Within ML-DFT (r2SCAN), BaS2SeTi in #20 is found to have a hyperbolic spectral bandwidth Δ(ħω) of 0.000 eV.